orthorhombic SmAuSn2 [Cmmm, orthorhombic] by ML-r2SCAN -> volume-specific absorption cross-section σ_abs/V of a small sphere in H₂O (400–700 nm) 13.8 μm²/μm³
trigonal BaNi2F6 [P-31m, trigonal], at 300 K by ML-r²SCAN+U -> phonon frequency at which cumulative κ_lat reaches 90% of the total 162 cm^-1
MgIr3Ge2 [R32] by ML-r2SCAN -> minimum unscreened ħω_p over polarizations 2.46 eV
orthorhombic Sr3CrN4 [Pnma, orthorhombic] by ML-r2SCAN -> minimal lattice thermal conductivity (k_min) 0.94 W/m·K
tetragonal CrPd2Cu [P4/mmm, tetragonal] by ML-r2SCAN -> C11 218 GPa
monoclinic BiCaO2F [P2_1/m, monoclinic] by ML-HSE06 -> estimated SOC-corrected minimum direct gap 4.17 eV
C2/m Ga4GeO8(20-1) on Fm-3m SrO(100) by ML-r²SCAN+rVV10 with HSE06 band edges -> CBO (Ga4GeO8 − SrO) -4.01 eV
monoclinic Sr3Nb2Sb4 [C2/m, monoclinic] by ML-r²SCAN+rVV10 -> ε2 at 1.25 eV excluding the intraband (Drude) term 11.1